Bi2GaZr5Sb2 (space group P4/m) / ML-DFT-r2SCAN / predicted band gap: 0.00 eV
PdCoCrNb (space group P63) / ML-DFT-r2SCAN / predicted band gap: 0.00 eV
La2Pd3IrGe4 (space group P-4m2) / ML-DFT-r2SCAN / predicted band gap: 0.00 eV
CdPd3La2 (space group Pnma) / ML-DFT-r2SCAN / predicted band gap: 0.00 eV
Al3In4AgBa2 (space group P-4m2) / ML-DFT-r2SCAN / predicted band gap: 0.00 eV
ScCuBaTe3 (space group Cmcm) / ML-DFT-r2SCAN / predicted band gap: 0.48 eV
MnSiTe3 (space group I4/mmm) / ML-DFT-r2SCAN / predicted band gap: 0.00 eV
LiFe2CuP4Se2 (space group P-6m2) / ML-DFT-r2SCAN / predicted band gap: 0.00 eV